According to ML-r²SCAN+rVV10, RbCaBiBr6 (P312) has an enthalpy of formation of -1.57 eV/atom.

At the ML-r²SCAN with HSE06 band edges level, a chlorine-on-oxygen substitution in yttrium scandium oxide YScO3 (P63cm, hexagonal) (in the growth regime where the defect forms most readily) (remark: further charges may be stable) shows a defect formation enthalpy with the Fermi energy at midgap of -0.17 eV.

According to ML-r²SCAN+rVV10 with HSE06 band edges, rhombohedral In6WO12(0001) covered by cubic CsH(100) has a valence band offset ΔEv (positive if lower in In6WO12) of 2.70 eV.

At the ML-G0W0 with spin-orbit coupling level, ThP2S7 (Pnnm, orthorhombic) shows an estimated band gap of 3.87 eV.

According to ML-HSE06 hybrid DFT, a (0 0 1) slab of Fe2Te3O12 (Pbcn, orthorhombic) (from the bulk band edges) has an ionisation energy of 9.13 eV.

According to ML-r2SCAN meta-GGA, FeZrNi metallic glass (atomic ratio Fe:Zr:Ni = 52:26:22) (remark: a learned potential made the glass) has a ρ of 7.60 g/cm³.

According to ML-r²SCAN with HSE06 band edges, a phosphorus-on-silicon substitution in titanium iron ruthenium silicide TiFeRuSi (F-43m, cubic) (remark: further charges may be stable) has a (1+/0) donor level above the valence band of 1.31 eV.

According to ML-PBEsol + spin-orbit coupling, the hafnium nickel arsenide Hf3NiAs7 (Pnma, orthorhombic) has a resistivity ρ at 300 K of 57 μΩ cm.

At the ML-HSE06 hybrid DFT level, a (0 0 1) slab of LaIn(PO4)2 (I-4m2, tetragonal) (from the bulk band edges) shows an ionisation energy of 8.53 eV.

At the ML-r²SCAN and r²SCAN+rVV10 level, K3LiCa3BrCl9 (P63/mmc, hexagonal) shows an εs of 7.0.

According to ML-r2SCAN meta-GGA, a-Sr–Al–Si–O (24.8 at.% Sr, 11.8 at.% Al, 7 at.% Si and 56.4 at.% O) (remark: a learned potential made the glass) has a formation energy of -3.17 eV/atom.

At the ML-r2SCAN meta-GGA level, HfTi2Pd9 intermetallic (P4/mmm, tetragonal) shows a resistivity ρ at 300 K of 22.1 μΩ cm.

At the ML-r2SCAN meta-GGA level, a-SiBP (atomic ratio Si:B:P = 53:26:21) (remark: a learned potential made the glass) shows a formation energy of 0.11 eV/atom.

At the ML-r2SCAN meta-GGA level, a (1 0 7) slab of Rh2ScGa intermetallic (I4/mmm, tetragonal) shows a specific surface energy of 1.89 J m⁻².

According to ML-r2SCAN meta-GGA, Al3Mn on top of Al2O3, interfacial oxygen 2 nm⁻² (remark: a learned potential made the glass; this method failed a lab check) has a metal gate effective work function of 3.66 eV.

At the ML-DFT-LDA level, the (111) surface of CaLaCuAg (F-43m) shows a WF of 2.93 eV.

At the ML-r²SCAN+rVV10 level, the La(001)/Pd-terminated PdCoO2(0001) interface (remark: this method failed a lab check) shows a work of interfacial separation per unit area of 4.95 J m⁻².

At the ML-HSE06 hybrid DFT level, the thallium cadmium telluride Tl2CdTe2 (Ibam, orthorhombic) shows a clamped-ion dielectric permittivity ε(∞) of 10.3.

At the ML-HSE06 hybrid DFT level, a fluorine-on-tellurium substitution in yttrium copper telluride YCuTe2 (P3m1, trigonal) (remark: further charges may be stable) shows a (1+/0) donor level above the valence band of 1.14 eV.

At the ML-r2SCAN meta-GGA level, the (111) surface of LiAsF6 (Fm-3m) shows an ionisation energy of 10.27 eV.

According to ML-r²SCAN+rVV10, the Ag(001)/Li2O(111) interface (remark: this method failed a lab check) has a work of interfacial separation per unit area of 0.58 J m⁻².

At the ML-r²SCAN+rVV10 with HSE06 band edges level, rhombohedral ZrCl2(0001) covered by hexagonal Si3N4(10-10) shows a valence band offset ΔEv (positive if lower in ZrCl2) of -2.30 eV.

At the ML-r²SCANh level, ZnCdSi2O6 (C2/c) (remark: without LO-TO splitting) shows a top zone-centre optical mode of 1063 cm-1.

At the ML-r²SCAN+rVV10 level, a-Nb–Ti–Ga–O (20.6 at.% Nb, 5.5 at.% Ti, 4.6 at.% Ga and 69.3 at.% O) (remark: a learned potential made the glass) shows a ρ of 4.29 g/cm³.

According to ML-r2SCAN meta-GGA, Hf4Sc4Ag2Ru3Rh (Pmma) has an enthalpy of formation of -0.57 eV/atom.

At the ML-r2SCAN meta-GGA level, the (01-14) surface of Zn35MoO36 (P3m1) shows a WF of 4.02 eV.

At the ML-r²SCAN+rVV10 with HSE06 band edges level, the Cr(110)/BaO-terminated BaTiO3(001) interface shows an electron injection barrier of 0.37 eV.

At the ML-r²SCAN+rVV10 with HSE06 band edges level, the RuAl(110)/ZnAl2O4(001) interface shows an electron injection barrier of 2.51 eV.

According to ML-r2SCAN meta-GGA, Sr2Zr2PF17 (Cm, monoclinic) has an estimated band gap of 6.38 eV.

According to ML-HSE06 + spin-orbit coupling, In0.125Ga0.875As0.8125P0.1875/In0.0625Al0.9375As on a (001) AlAs0.6875Sb0.3125 substrate (remark: this method failed a lab check) has a valence band offset ΔEv (positive if lower in In0.0625Al0.9375As) of 0.48 eV.

According to ML-r2SCAN meta-GGA, La3Tl3B2S8 (R-3m) has an enthalpy of formation of -1.39 eV/atom.

At the ML-r²SCAN+rVV10 level, a dilute Se dopant in Sb (R-3m, rhombohedral) shows a solution energy relative to the elemental solute of -0.07 eV.